Estimates, from a fitted model

Columns: ML-estimated thermal conductivity κ [W/m·K]; ML-estimated formation enthalpy [eV/atom]; ML-estimated Debye θ [K]
BaGa$_2$Ge$_{0.96}$Ti$_{0.04}$O$_6$, 2.31 -2.44 430
LiCd$_2$BiTe$_2$Se$_2$, 0.64 -0.57 170
BaGeTe3, 0.58 -0.89 150
CuPdO$_2$, 11.6 -0.74 340
Na$_3$Ta$_6$V$_3$H$_4$O$_{26}$, 1.81 -2.53 370
CaBi$_4$Se$_7$, 0.85 -0.60 180
BiAsO$_3$ (space group Pnma), 1.23 -1.35 250
Eu3La5O12, 3.03 -3.66 350
Zr$_5$Sn$_{2.4}$Si$_{0.6}$P, 8.9 -0.98 330
TaSe$_{0.32}$Te$_{1.68}$ (space group P-3m1), 3.64 -0.51 160
BiCdLi, 2.51 -0.31 190
Sr$_3$GaTeSe$_9$, 0.52 -1.11 200
Eu$_3$Bi$_4$O$_9$, 1.67 -2.17 240
Sn$_{0.92}$Er$_{0.08}$Se, 0.83 -0.55 200
La$_4$Ni(BiS$_5$)$_2$, 0.79 -1.58 250
Nb$_4$GeTe$_4$, 1.21 -0.53 230
KNaAl2Sb2O9, 2.81 -2.41 480
Zn$_3$Ge$_2$Sb$_6$, 3.30 -0.09 250
NiLa$_2$S$_4$, 1.30 -1.89 290
Cs$_5$IrF$_9$, 0.82 -2.65 170
CsSn2Cl1.53Br3.47 (space group I4/mcm), 0.353 -1.25 130
Sr$_5$CaAl$_2$S$_8$F$_2$, 1.23 -2.45 330
Tl$_9$SbSe$_6$, 0.312 -0.34 110
SnCuS$_2$ (space group R3m), 1.36 -0.45 250